| Crystal | Symmetry | System | Method | Remark | Result |
|---|---|---|---|---|---|
| MgBeSe2 | Cm, no. 8 | - | ML-r2SCAN meta-GGA | - | estimated electronic band gap 3.28 eV |
| Ti5Ge3Sb2C3 | P21/m, no. 11 | Ti–Sb exchange defect, charge: 0 | ML-r2SCAN meta-GGA | - | ΔE for site exchange of a nearby atom pair 3.18 eV |
| Sr3As6Se6N8 | P-3, no. 147 | N-on-Se antisite (N(Se)) | ML-HSE06 hybrid DFT | further charges may be stable | (0/-1) thermodynamic transition level above the valence band edge 0.58 eV |
| Ac2La4Ag6Te3Se3O6 | R-3, no. 148 | Ag vacancy (V(Ag)), at the chemical potential limit most favorable to the defect | ML-r²SCAN with HSE06 band edges | further charges may be stable | formation energy (E_F = E_g/2) -0.36 eV |
| glassy Si-Al-B-O-N (cation ratio Si:Al:B = 53:33:14, N/(N+O) = 0.34) | - | - | ML-r²SCAN with HSE06's shift | a learned potential made the glass; this method failed a lab check | estimated optical band gap (Tauc) 5.43 eV |
| Nd4Sc4O11F2 | C2/c, no. 15 | - | ML-r2SCAN meta-GGA | - | modulus of rigidity 71 GPa |
| amorphous Sr50As37Ti13 oxide | - | - | ML-r2SCAN meta-GGA | a learned potential made the glass | formation energy -2.79 eV/atom |
| amorphous Co64B25Te11 oxide | - | - | ML-r²SCAN with HSE06's shift | a learned potential made the glass; this method failed a lab check | estimated optical band gap (Tauc) 3.92 eV |
| zinc-blende BN(110)/Zr3GeO8(001) | - | - | ML-r²SCAN+rVV10 with HSE06 band edges | - | valence band offset of the film with respect to the substrate 1.71 eV |
| glassy InTeZnOx (In:Te:Zn = 40:30:30) | - | - | ML-r²SCAN+rVV10 | a learned potential made the glass | Young's modulus 76 GPa |
| Hf2GeIn3 | C2221 | (101) surface | ML-r2SCAN meta-GGA | - | WF 4.15 eV |
| Zr4Co4Si7 | I4/mmm, no. 139 | Co–Si exchange defect, charge: 0 | ML-r2SCAN meta-GGA | - | ΔE for site exchange of a nearby atom pair 1.84 eV |